Estimates, from a fitted model

ML-estimated band gap [electron volts]:
CdNa2SiO4: 4.3
Ba3B2.73Ga0.27N5: 3.0
Sn4AgGaSe8: 1.0
SnMgAg2S4: 2.2
HfSmAgS4: 1.8
Eu(BiS2)2: 1.0
Rh3Ho4Nd3S15: 1.3
SnLi2HgSe4: 1.5